Estimates for ideal, clean interfaces

ScAl3N4 (010) [wurtzite (11-20)]/SrCu2O2 (100) / ML-estimated r2SCAN+rVV10 / work of separation per unit area: 2.19 J m-2
Ta3N5 (001)/Gd3GaO6 (110) / ML-estimated r2SCAN+rVV10 / work of separation per unit area: 1.5 J m-2
LaCd (110)/MgTiO3 (01-12) / ML-estimated r2SCAN+rVV10 (remark: this method failed a lab check: work of separation) / work of separation per unit area: 1.42 J m-2
Cmcm Zr3AlN(010) on P-3m1 CaZn2P2(0001) / ML-estimated r2SCAN+rVV10 (remark: this method failed a lab check: work of separation) / work of separation per unit area: 2.64 J m-2
Cu3Au(111) on Mg-ended MgB2(0001) (aluminium diboride structure) / ML-estimated r2SCAN+rVV10 (remark: this method has passed no lab check, and failed one on pairs that react) / interface separation energy: 2.75 J m-2
CaCd2P2 (0001)/GeSb2Te4 (0001) / ML-estimated r2SCAN+rVV10 / work of separation per unit area: 0.55 J m-2
ZrN (100)/GeAsSe (001) / ML-estimated r2SCAN+rVV10 (remark: this method failed a lab check: work of separation) / work of separation per unit area: 0.95 J m-2
NdSe (100)/Ni2Ge (100) / ML-estimated r2SCAN+rVV10 / work of separation per unit area: 2 J m-2
F-43m GaAs(111)A on R-3m Sr2NI(0001) / ML-estimated r2SCAN+rVV10 / work of separation per unit area: 0.53 J m-2
HoRh (111)/RuAl2 (101) / ML-estimated r2SCAN+rVV10 (remark: this method failed a lab check: work of separation) / work of separation per unit area: 3.47 J m-2
Nb (100)/Co2AlSi2 (0001) / ML-estimated r2SCAN+rVV10 / work of separation per unit area: 4.42 J m-2
PtSn (10-10)/TaN (10-10) (P-6m2) / ML-estimated r2SCAN+rVV10 / work of separation per unit area: 1.1 J m-2
Fm-3m SrCl2(111) on P-3m1 SrMg2Sb2(0001) / ML-estimated r2SCAN+rVV10 / work of separation per unit area: 0.58 J m-2
TiAl (110)/PaAs (100) / ML-estimated r2SCAN+rVV10 / work of separation per unit area: 2.62 J m-2
TaTe4 (100)/Zr3AlN (021) / ML-estimated r2SCAN+rVV10 / work of separation per unit area: 1.85 J m-2
P4/nmm PaAs2(001) on P-6m2 NbN(10-10) / ML-estimated r2SCAN+rVV10 / work of separation per unit area: 1.87 J m-2